# Properties predicted by machine learning for known or invented materials

Formula & Symmetry & Method & Mean electron mass [electron masses] \\
\hline
orthorhombic Ag$_{2}$CrGaS$_{5}$Zn & C222 & ML-r2SCAN+rVV10, without spin-orbit coupling, over all directions & 2.41 \\
monoclinic GeSe$_{4}$Si & C2/m & ML-HSE06 with spin-orbit coupling where it matters, over all directions & 0.40 \\
trigonal Ce$_{2}$Hg$_{2}$MgRb$_{4}$Se$_{10}$Zn & P$\bar{3}$ & ML-r2SCAN+rVV10 & 22.4 \\
cubic AlO$_{6}$Sr$_{2}$V & Fm$\bar{3}$m & ML-DFT (r2SCAN) & 1.48 \\
cubic Be$_{3}$Ca$_{3}$O$_{12}$Te$_{2}$ & Ia$\bar{3}$d & ML-r2SCAN, without spin-orbit coupling, over all directions & 0.56 \\
orthorhombic Fr$_{2}$H$_{3}$K & Immm & ML-r2SCAN+rVV10 & 0.44 \\
monoclinic O$_{16}$Ti$_{3}$V$_{5}$ & Cm & ML-r2SCAN+U & 5.2 \\
monoclinic F$_{8}$Sn$_{2}$V & C2/m & ML-r2SCAN+U+rVV10 & 22.1 \\
tetragonal H$_{6}$HfKO$_{6}$Rb & P$\bar{4}$2$_{1}$m & ML-r2SCAN+rVV10 & 0.52 \\
monoclinic BiS$_{3}$Sb & P2$_{1}$/m & ML-r2SCAN+rVV10 & 0.35 \\
triclinic CdHgLa$_{8}$S$_{14}$ & P1 & ML-DFT (r2SCAN) & 1.28 \\
rhombohedral MgSb$_{2}$Se$_{4}$ & R$\bar{3}$m & ML-r2SCAN+rVV10 & 0.223 \\
trigonal As$_{2}$K$_{3}$O$_{6}$Sc & P$\bar{3}$m1 & ML-DFT (r2SCAN) & 1.27 \\
monoclinic Br$_{2}$CsI$_{2}$PdRb & P2/m & ML-r2SCAN+rVV10 & 1.01 \\
C11H18O3S2 & C2 & ML-r2SCAN+rVV10 & 6.0 \\
monoclinic Bi$_{4}$O$_{9}$Sr$_{3}$ & P2$_{1}$/m & ML-r2SCAN+U & 0.98 \\